Estimated by a model fitted to DFT

Within estimated HSE, boron substituting for hafnium paired with tungsten substituting for hafnium (B<sub>Hf</sub>–W<sub>Hf</sub>) in o-hafnium dioxide (Pca2<sub>1</sub>, orthorhombic) (remark: shallow levels aren't counted) is found to have an E(0/−) - E<sub>VBM</sub> of 3.82 eV.